Learned estimates of DFT results for known or invented materials.

Calculations on trigonal La2MgCoSb (space group P-3m1, #164) with ML-r2SCAN+rVV10 yield a real part of the relative permittivity at 633 nm of 6.4. Calculations on cubic Nb2Ni (space group Fd-3m, #227) with ML-r2SCAN yield a maximum local magnetic moment of 0.224 μ_B. With ML-r2SCAN with HSE06 band edges, we obtain for the point defect C_{O} in orthorhombic SrNb2O4 (space group Pbcm, #57) (Δμ at the growth limit of lowest defect ΔHf) (remark: further charges may be stable) a defect formation energy of the -1 charge state for EF at the valence band edge of 3.09 eV. With ML-r2SCAN with spin–orbit coupling, we obtain for Ge13H13NO5 (space group Pc) a r2SCAN band gap with spin-orbit coupling of 2.30 eV. Calculations on monoclinic Fe2Ir4GaAl (space group C2, #5) with ML-r2SCAN yield an E of 274 GPa. Calculations on trigonal La3Mg8Zn12Ni3 (space group P-3m1, #164) with ML-r2SCAN yield an elastic constant C44 of 32.4 GPa. Calculations on monoclinic LaMnAl3Cr3As5 (space group Pm, #6) with ML-r2SCAN yield a ⟨ε2^inter⟩ (800–2500 nm) of 13.4. Calculations on tetragonal YCoBi2Te5Pt (space group I4/mmm, #139) with ML-r2SCAN+rVV10 yield a reflectance at 633 nm of 54.0 %. Calculations on CaYRhCu (space group I4/mcm) with ML-r2SCAN yield an elastic constant C33 of 94 GPa. With ML-r2SCAN, we obtain for cubic Ni12Si3As (space group Im-3m, #229) a density ρ of 8.54 g/cm^3. With ML-r2SCAN, we obtain for tetragonal B6Nb5Al (space group I41/amd, #141) an Im(ε) at 633 nm of 21.9. With ML-r2SCAN with spin–orbit coupling, we obtain for rhombohedral Cs2NaMo3F12 (space group R-3m, #166) a conduction band spin-splitting energy of 0.0 meV.